LaCo2P3 [Pbcm] by ML-r²SCAN+rVV10 -> net magnetization 0.09 T
Co2InO5 [Pbcn] by ML-r²SCAN+U -> net magnetization 0.01 T
Ba2ScSr2CoO7 [Imm2] by ML-r²SCAN+U -> net magnetization 0.00 T
Pr3BiCu2O8 [Amm2] by ML-r2SCAN meta-GGA (remark: 4f moments left out) -> net magnetization 0.00 T
KMoO2 [R-3m] by ML-HSE06 hybrid DFT -> net magnetization 0.00 T
SrBa3Fe4O4(BO3)4 [Pm] by ML-r²SCAN+U+rVV10 -> net magnetization 0.00 T
MgMo2VO6 [Cmc2_1] by ML-r²SCAN+U -> net magnetization 0.00 T
VYb5Fe4 [I4/mmm] by ML-r2SCAN meta-GGA -> net magnetization 0.13 T